Approximate values from a learned model for possibly hypothetical materials (not calculations).

Sn$_{15}$Cu$_{7}$In$_{2}$Ti$_{7}$Te$_{36}$ [Cmc2$_{1}$]
functional: ML-r2SCAN+rVV10
lowest plasma frequency ω$_{p}$: 0.5 eV

SnRb$_{2}$Te$_{4}$ [P2$_{1}$/c]
functional: ML-r2SCAN+rVV10 shifted to the HSE06 gap
direct absorption edge (α = 1 μm⁻¹): 1.8 eV